Approximate values: calculated results with some random noise added.

Question: For a carbon-on-boron substitution adjacent to a carbon-on-boron substitution in BN (F-43m, #216) (remark: some electrons of C_B–C_B(-4) may be the host's own; C_B–C_B(-4) may not be converged), what is the ε(0/4-) − Ev in approximate r2SCAN meta-GGA? Answer: about 4.65 eV.
With exchange and correlation described by approximate HSE06 hybrid DFT, the bulk-to-interface segregation energy ΔE_seg (GaN bulk reference) for Zn in place of Ga or In at the interface of In0.25Ga0.75N on GaN(0001) (2.85×10¹⁴ per cm²) is about -0.10 eV.
In the approximate r2SCAN+rVV10 description of ML GaSe on a Mo(110) electrode, the rigid work of separation is about 0.94 J/m2.
Property: valence band discontinuity ΔEv (positive if higher in CdSe); system: cubic CdSe(110)/orthorhombic Au2O3(010); approximate r2SCAN+rVV10 with HSE06 band edges value: about 1.10 eV.
This section concerns the Zn0.75Hg0.25S/Mg0.5625Zn0.4375S heterojunction (substrate: Zn0.4375Mg0.5625S(001)), whose valence band discontinuity ΔEv (positive if higher in Hg0.25Zn0.75S) in approximate HSE06 with spin–orbit coupling is 0.83 eV.
Q: What is the approximate HSE06 hybrid DFT Eb (EF at the VBM, isolated defects minus complex) for an indium-on-tin substitution adjacent to an indium-on-tin substitution in α-SnO (P4/nmm, #129)? A: 0.45 eV.
